A fitted model's guesses for materials that may not exist:

ML-r2SCAN with HSE06 band edges run on interface between Pd₃Sn and InGaAs₂(110) (remark: this method failed a lab check) finished: electron barrier = 0.0 eV
ML-PBEsol with spin–orbit coupling run on MgZn₂Sb (space group Fm3̄m, cubic) finished: resistivity at 300 K = 19 μΩ cm
an ML model of a learned potential run on Ge₁₈As₇Te₅₆Se₁₉ glass finished: density = 5.0 g/cm³
ML-r2SCAN+U run on Mn₁₃O₁₆(VO₄)₂ (space group I4̄c2, tetragonal) finished: estimated band gap = 0.4 eV
ML-r2SCAN meta-GGA run on YPd₃Al₂ (space group P6₃/mmc, hexagonal) finished: bulk modulus = 127 GPa
ML-r2SCAN+rVV10 run on Cd₄Te₃S (space group P3m1, trigonal) finished: estimated band gap = 0.6 eV
ML-HSE06 hybrid DFT run on CaHf₂O₅ (space group Cmcm, orthorhombic) (remark: without LO-TO splitting) finished: top optical phonon = 761 cm⁻¹
ML-r2SCAN and HSE06 run on Cs₂As₂O₅ (space group P1, triclinic) finished: electronic permittivity = 2.6
an ML model of a dielectric-dependent hybrid with spin–orbit coupling run on β-Al0.75In0.25GaO3/β-Al0.5In0.25Ga1.25O3 on β-AlIn0.25Ga0.75O3(010) (remark: this method failed a lab check) finished: hole barrier from the first layer into the second = -0.1 eV
ML-r2SCAN meta-GGA run on Ba3CaO4 (space group Amm2), (100) surface finished: surface energy = 0.4 J/m²
ML-r2SCAN+rVV10 run on 55La₂O₃–45TiO₂ glass (mol%) (remark: a learned potential made the glass) finished: density = 5.7 g/cm³
ML-r2SCAN meta-GGA run on SrPd₃ (space group P6₃/mmc, hexagonal) finished: shear modulus = 31 GPa
an ML model of a learned potential run on 91.3SiO₂–8.7Sc₂O₃ glass (mol%) finished: density = 2.3 g/cm³
ML-r2SCAN meta-GGA run on Ca5Mg6Ag9 (space group Cmmm) finished: plasma frequency = 4.8 eV
ML-r2SCAN meta-GGA run on TaGaFeAl (space group F-43m) finished: bulk modulus = 161 GPa
ML-r2SCAN+rVV10 with HSE06 band edges run on film of orthorhombic perovskite NaMgF₃(010) on orthorhombic SiS₂(010) finished: valence offset (film less substrate) = -2.4 eV
ML-r2SCAN meta-GGA run on LiTa4Sb2Au4 (space group C2/m), neutral Li vacancy, Li-rich finished: defect formation energy = 1.4 eV
ML-r2SCAN with HSE06 band edges run on BiGaIr₂S₆ (space group P2₁/m, monoclinic), Ni replacing Bi, under the most favorable growth conditions for the defect (remark: further charges may be stable) finished: formation energy with Fermi level in mid gap = 1.0 eV
ML-r2SCAN+rVV10 with HSE06 band edges run on 1L-MoSi₂N₄ in contact with VTe₂ (remark: this method failed a lab check) finished: electron barrier = 1.1 eV
ML-r2SCAN meta-GGA run on C₁₂H₁₆O₄ (space group P1̄, triclinic), neutral O vacancy, O-rich chemical potentials finished: defect formation energy = 3.0 eV
ML-HSE06 with spin–orbit coupling run on Hg₀.₁₈₇₅Zn₀.₈₁₂₅Se/GaAs₀.₅P₀.₅ interface, strained to GaAs (001) (remark: this method failed a lab check) finished: hole barrier from the first layer into the second = -0.4 eV
ML-r2SCAN+U run on Rb₄Fe₂O₅ (space group P2₁/c, monoclinic), (100) face finished: surface energy = 0.4 J/m²
ML-r2SCAN meta-GGA run on La₂Au₆Al₃ (space group R3̄c, rhombohedral) finished: energy of formation = -0.8 eV per atom
an ML model of a dielectric-dependent hybrid with spin–orbit coupling run on β-AlIn0.5Ga0.5O3/β-AlIn0.25Ga0.75O3 on β-Al1.25Ga0.75O3(−201) (remark: this method failed a lab check) finished: hole barrier from the first layer into the second = 0.3 eV
ML-r2SCAN meta-GGA run on In₂MoO₆ (space group C2, monoclinic), Mo_In + In_Mo antisite pair, charge: 0 finished: energy to exchange two nearby atoms = 1.7 eV
ML-r2SCAN, quasi-harmonic to first order run on Ni₅O₄Se (space group P6₃/mmc, hexagonal) finished: mean linear thermal expansion at 300 K by r2SCAN = 12 10⁻⁶/K
ML-r2SCAN meta-GGA run on amorphous SiO₂/HfO₂ with a dipole layer of Tm oxide (3.6×10¹⁴ cations/cm²) (remark: a learned potential made the glass; this method failed a lab check; the HfO2 is largely crystalline) finished: threshold shift = -0.24 V
ML-r2SCAN+rVV10 run on Sr₅₂Hf₁₄Se₃₄ glass (remark: a learned potential made the glass) finished: density = 4.5 g/cm³
ML-r2SCAN meta-GGA run on Zr (space group Im-3m), dilute Ru solute finished: heat of solution from its element = -0.2 eV
ML-HSE06 with spin–orbit coupling run on Si₀.₂₅Ge₀.₆₅₆₂₅Sn₀.₀₉₃₇₅/Si₀.₁₅₆₂₅Ge₀.₈₄₃₇₅ interface, strained to InP (001) (remark: this method failed a lab check) finished: hole barrier from the first layer into the second = 0.0 eV
ML-r2SCAN+rVV10 run on amorphous Zn49In36Sn15 oxide (remark: a learned potential made the glass) finished: density = 6.3 g/cm³
ML-r2SCAN+rVV10 run on Hg2SnSiP4 (space group I-4), neutral Hg vacancy, Hg-rich finished: defect formation energy = 1.8 eV